Properties predicted by machine learning for possibly hypothetical materials

1. MoGa₂ in Fddd, orthorhombic: ML-r2SCAN+rVV10 shear modulus μ 91 GPa
2. film of MgY on a-HfO₂: ML-r2SCAN (remark: a learned potential made the glass) work of separation W_sep without relaxation 2.94 J m⁻²